Estimated by a model fitted to DFT

crystal; space group; system; functional; remark; result
bixbyite yttrium sesquioxide; Ia-3, cubic; germanium interstitial migration, -2 charge state; ML-r2SCAN meta-GGA; -; migration barrier 1.32 eV
baddeleyite-type hafnium(IV) oxide; -; I_O-S_O pair; estimated HSE06 hybrid DFT; -; binding energy (positive if they attract) (between neutral defects) 0.77 eV
wurtzite aluminium nitride; P6₃mc, hexagonal; silver interstitial migration, neutral; ML-r2SCAN meta-GGA; -; migration barrier 0.7 eV
monoclinic ZrO2; P21/c; Ba on Zr's site next to Ti on Zr's site; ML-HSE06 hybrid DFT; shallow levels aren't counted; transition level above valence band (-2/-3) 4.38 eV
wurtzite gallium mononitride; -; F_N-N_Ga pair; estimated HSE06 hybrid DFT; -; binding energy (positive if they attract) (Fermi level at mid-gap) 2 eV
alpha-quartz SiO2; P3221; interstitial Cu next to interstitial Cu; ML-HSE06 hybrid DFT; -; binding energy (positive if they attract) (Fermi level at mid-gap) -0.91 eV
theta-aluminum(III) oxide; C2/m, monoclinic; Mn_Al-Nᵢ pair; ML-predicted HSE06 hybrid DFT; -; binding energy (positive if they attract) (Fermi level at the conduction band's bottom) -0.47 eV
fluorite-type cobalt disilicide; Fm-3m, cubic; silicon-vacancy-assisted migration of silicon-site tin; ML-estimated r2SCAN meta-GGA; -; migration barrier 2.15 eV
anatase TiO2; I41/amd; Fe on Ti's site next to Nb on Ti's site; ML-predicted HSE06 hybrid DFT; shallow levels aren't counted; transition level above valence band (+2/+1) 1.01 eV
4H-SiC; P63mc; Mg on Si's site next to Sb on C's site; ML-estimated HSE06 hybrid DFT; -; binding energy (positive if they attract) (Mg_Si(0) + Sb_C(+1) → Mg_Si–Sb_C(+1)) 1.81 eV
indium gallium zinc oxide; P2/m, monoclinic; Lu_Zn-Mn_Zn pair, an ordered alloy; ML-HSE06 hybrid DFT; shallow levels aren't counted; transition level above valence band (+3/+2) 0.12 eV
rutile germanium(IV) oxide; P4₂/mnm, tetragonal; oxygen-vacancy-assisted migration of oxygen-site nitrogen, +3 charge state; ML-predicted HSE06 hybrid DFT; -; migration barrier 2.45 eV
beta-gallium sesquioxide; -; C_Ga-Mg_Ga pair; surrogate HSE06 hybrid DFT; shallow levels aren't counted; transition level above valence band (+2/+1) 0.24 eV
β-Si3N4; P63/m; Hf on Si's site next to Na on Si's site; surrogate HSE06 hybrid DFT; shallow levels aren't counted; transition level above valence band (-2/-3) 2.59 eV
diamond (carbon); -; B_C-Mnᵢ pair; ML-predicted HSE06 hybrid DFT; -; binding energy (positive if they attract) (B_C(-1) + Mn_i(+1) → B_C–Mn_i(0)) 1.59 eV
diamond cubic Si; Fd-3m; interstitial C next to interstitial Ni; surrogate HSE06 hybrid DFT; shallow levels aren't counted; transition level above valence band (+1/0) 0.18 eV